Within ML-r²SCAN+rVV10, Imma BaAg2(011) on P-62m TaN(11-20) is found to have a shortest film–substrate distance of 2.43 Å.
Within ML-r²SCAN+rVV10, Fm-3m Au(100) on Pnma SnSe(100) is found to have a shortest film–substrate distance of 2.71 Å.
P6/mmm La10Si8O3(10-10) on Fm-3m CaS(100) was studied in ML-r²SCAN+rVV10, where its shortest film–substrate distance equals 2.68 Å.
cubic Ca₃SnO(110) on a MAX-phase Ti₂GaN(0001) substrate, lattice match 4 was studied in ML-r²SCAN+rVV10, where its shortest film–substrate distance equals 2.83 Å.
cubic zirconium nitride (100) on a cubic zinc aluminate (100) substrate, lattice match 2 was studied in ML-r²SCAN+rVV10, where its shortest film–substrate distance equals 1.95 Å.
orthorhombic LaRh(001) on a cubic TiIr₃(100) substrate, lattice match 4 was studied in ML-r²SCAN+rVV10, where its shortest film–substrate distance equals 2.55 Å.
trigonal silica(101̄1) on a cubic lanthanum aluminate (110) substrate was studied in ML-r²SCAN+rVV10, where its shortest film–substrate distance equals 1.58 Å.
orthorhombic TiP₂S₆(110) on a tetragonal Zr₃GeO₈(001) substrate was studied in ML-r²SCAN+rVV10, where its shortest film–substrate distance equals 1.88 Å.
Within ML-r²SCAN+rVV10, tetragonal Sr₄P₂O(110) on a cubic cesium hexachloroplumbate(IV) (110) substrate is found to have a shortest film–substrate distance of 2.74 Å.
hexagonal ZrNi₃(0001) on a tetragonal SrAu₂O₄(100) substrate was studied in ML-r²SCAN+rVV10, where its shortest film–substrate distance equals 1.86 Å.
trigonal zirconium ditelluride (0001) on a rhombohedral alumina(0001) substrate was studied in ML-r²SCAN+rVV10, where its shortest film–substrate distance equals 2.98 Å.
Within ML-r²SCAN+rVV10, cubic SrPd₂(100) on a trigonal hafnium disulfide (0001) substrate is found to have a shortest film–substrate distance of 2.41 Å.
Within ML-r²SCAN+rVV10, antifluorite diiridium phosphide (100) on a body-centered cubic niobium(100) substrate is found to have a shortest film–substrate distance of 2.55 Å.
marcasite-type nickel diantimonide (110) on a monoclinic Bi₂Se₃O₁₀(100) substrate was studied in ML-r²SCAN+rVV10, where its shortest film–substrate distance equals 2.11 Å.
Within ML-r²SCAN+rVV10, Pna21 ZnGeN2(010) on P63/mmc AgCoO2(10-10) is found to have a shortest film–substrate distance of 1.87 Å.
Within ML-r²SCAN+rVV10, P63/mmc Cr2AlC(0001) on F-43m YPtSb(110) is found to have a shortest film–substrate distance of 2.52 Å.
Within ML-r²SCAN+rVV10, rhombohedral Te₄O₉(0001) on an orthorhombic antimony selenide (100) substrate is found to have a shortest film–substrate distance of 3.03 Å.
cubic HfPdSn(110) on an orthorhombic germanium selenide (100) substrate was studied in ML-r²SCAN+rVV10, where its shortest film–substrate distance equals 2.52 Å.
high-temperature barium germanate (001) on a monoclinic boron carbide (010) substrate was studied in ML-r²SCAN+rVV10, where its shortest film–substrate distance equals 1.45 Å.
Within ML-r²SCAN+rVV10, rhombohedral CaPdF₆(011̄2) on a tetragonal NbRu(101) substrate is found to have a shortest film–substrate distance of 1.93 Å.
Within ML-r²SCAN+rVV10, Fm-3m Ac(111) on I4/mmm Li2CN2(101) is found to have a shortest film–substrate distance of 2.75 Å.
Within ML-r²SCAN+rVV10, tetragonal bismuth oxychloride (001) on an orthorhombic barium metaniobate (001) substrate, lattice match 2 is found to have a shortest film–substrate distance of 2.73 Å.
Within ML-r²SCAN+rVV10, rhombohedral SrSn₂As₂(0001) on a hexagonal zirconium(0001) substrate, lattice match 2 is found to have a shortest film–substrate distance of 2.87 Å.
Within ML-r²SCAN+rVV10, hexagonal zinc sulfide (101̄0) [4H polytype] on a trigonal CaZn₂P₂(0001) substrate is found to have a shortest film–substrate distance of 2.34 Å.
face-centered cubic gold(110) on a tetragonal AlInP₂(100) [zincblende (110)] substrate, lattice match 2 was studied in ML-r²SCAN+rVV10, where its shortest film–substrate distance equals 2.35 Å.
orthorhombic barium indate (100) on a tetragonal Si₃Ge(112) [diamond structure (110)] substrate was studied in ML-r²SCAN+rVV10, where its shortest film–substrate distance equals 1.63 Å.
rhombohedral antimony(0001) on a zircon-type yttrium orthovanadate (110) substrate was studied in ML-r²SCAN+rVV10, where its shortest film–substrate distance equals 2.98 Å.
Within ML-r²SCAN+rVV10, tetragonal titanium diantimonide (112) on a cubic aluminum arsenide (110) substrate is found to have a shortest film–substrate distance of 2.61 Å.
tetragonal AlInAs₂(100) [zincblende (110)] on a thortveitite-type indium disilicate (010) substrate was studied in ML-r²SCAN+rVV10, where its shortest film–substrate distance equals 1.76 Å.
Within ML-r²SCAN+rVV10, bct indium(101) on a monoclinic yttrium disilicate (110) substrate is found to have a shortest film–substrate distance of 2.36 Å.
Within ML-r²SCAN+rVV10, Pm-3m TmAu(111) on Pm-3m ThTe(111) is found to have a shortest film–substrate distance of 2.85 Å.
R-3m NaHF2(01-12) on Cmcm CsCuO(010), fit 3 was studied in ML-r²SCAN+rVV10, where its shortest film–substrate distance equals 2.65 Å.